Estimates for ideal, clean interfaces

Formula  Functional  Work of separation [J m⁻²]
Pnma PtGe(001) on Fm-3m Ag(110)  surrogate r2SCAN+rVV10  1.9